Predictions of a model fitted to DFT for real and hypothetical materials

When amorphous Si62Zr19Al19 oxynitride with 38% N is calculated with ML-r²SCAN (remark: a learned potential made the glass), the ε(0) is 9.4.

When glassy Ga22.2Sr22.2O55.6 is calculated with ML-r²SCAN (remark: a learned potential made the glass), the ε(0) is 12.1.

We ran ML-r²SCAN on amorphous La85K15 oxide (remark: a learned potential made the glass) and found that its ε(0) is 23.4.

When glassy Hf18.1Y15.3Nb2.1O64.5 is calculated with ML-r²SCAN (remark: a learned potential made the glass), the ε(0) is 19.9.

We ran ML-r²SCAN on amorphous Sb24Ge19S57 (remark: a learned potential made the glass) and found that its ε(0) is 14.1.

When glassy SiC0.351 (density 2.292 g/cm³) is calculated with ML-r²SCAN (remark: a learned potential made the glass), the ε(0) is 16.9.

We ran ML-r²SCAN on glassy tin-silicon-selenium (22 at.% Sn, 38 at.% Si and 40 at.% Se) (remark: a learned potential made the glass) and found that its ε(0) is 16.2.

We ran ML-r²SCAN on amorphous Sn71Zn21Ga8 oxide (remark: a learned potential made the glass) and found that its ε(0) is 14.5.

We ran ML-r²SCAN on amorphous Si50Zr34Ba16 oxynitride with 79% N (remark: a learned potential made the glass) and found that its ε(0) is 16.1.

We ran ML-r²SCAN on amorphous Sb21As31S40Te8 (remark: a learned potential made the glass) and found that its ε(0) is 17.9.

We ran ML-r²SCAN on amorphous Si76In17Zn7 oxide (remark: a learned potential made the glass) and found that its ε(0) is 5.64.

We ran ML-r²SCAN on glassy Ta26.9Al2.3O70.8 (remark: a learned potential made the glass) and found that its ε(0) is 17.4.

When amorphous Al72Co28 oxynitride with 41% N is calculated with ML-r²SCAN (remark: a learned potential made the glass), the ε(0) is 11.0.

When glassy Hf16.6Ga7.8Si6.4In4.6O64.6 is calculated with ML-r²SCAN (remark: a learned potential made the glass), the ε(0) is 13.5.

When glassy Al29.4Sn5.4Zr3.4O61.8 is calculated with ML-r²SCAN (remark: a learned potential made the glass), the ε(0) is 10.8.

When glassy germanium-tellurium-selenium (20 at.% Ge, 36 at.% Te and 44 at.% Se) is calculated with ML-r²SCAN (remark: a learned potential made the glass), the ε(0) is 14.3.

When glassy germanium-silicon-selenium (13 at.% Ge, 22 at.% Si and 65 at.% Se) is calculated with ML-r²SCAN (remark: a learned potential made the glass), the ε(0) is 6.83.

When glassy Zn29.3Sn9.5Si4.3O56.9 is calculated with ML-r²SCAN (remark: a learned potential made the glass), the ε(0) is 12.7.

When glassy Al24.7Si8.6Zr4.1O62.5 is calculated with ML-r²SCAN (remark: a learned potential made the glass), the ε(0) is 8.6.

When glassy Ta20.4Ga8.3Al3.2O68.2 is calculated with ML-r²SCAN (remark: a learned potential made the glass), the ε(0) is 14.3.

When glassy La23.8Hf11.5Pb3.1O61.7 is calculated with ML-r²SCAN (remark: a learned potential made the glass), the ε(0) is 24.3.

When glassy germanium-arsenic-tellurium-sulfur (30 at.% Ge, 25 at.% As, 12 at.% Te and 33 at.% S) is calculated with ML-r²SCAN (remark: a learned potential made the glass), the ε(0) is 13.7.

We ran ML-r²SCAN on amorphous Si39Sr34Al27 oxide (remark: a learned potential made the glass) and found that its ε(0) is 8.3.

We ran ML-r²SCAN on amorphous hafnium zirconium oxynitride (Zr/(Hf+Zr) = 0.23, N/(N+O) = 0.19) (remark: a learned potential made the glass) and found that its ε(0) is 22.9.

We ran ML-r²SCAN on glassy Al16.1Ba12.2Hf6.7P4.3O60.6 (remark: a learned potential made the glass) and found that its ε(0) is 10.9.

When glassy titanium-tellurium (23 at.% Ti and 77 at.% Te) is calculated with ML-r²SCAN (remark: a learned potential made the glass), the ε(0) is 29.5.

When glassy Si20.7Lu10.5Ge3.9O64.9 is calculated with ML-r²SCAN (remark: a learned potential made the glass), the ε(0) is 7.02.

When glassy La13.6Ti10.5Ta9.8O66 is calculated with ML-r²SCAN (remark: a learned potential made the glass), the ε(0) is 23.0.

When glassy In24.5Nb8.3Ge3.2O64 is calculated with ML-r²SCAN (remark: a learned potential made the glass), the ε(0) is 17.6.

When amorphous Ti84Pb16 oxide is calculated with ML-r²SCAN (remark: a learned potential made the glass), the ε(0) is 32.1.

We ran ML-r²SCAN on amorphous Hf65Si17Zr9B9 oxide (remark: a learned potential made the glass) and found that its ε(0) is 14.7.

We ran ML-r²SCAN on amorphous Hf67Ti14Ba10Si9 oxide (remark: a learned potential made the glass) and found that its ε(0) is 17.0.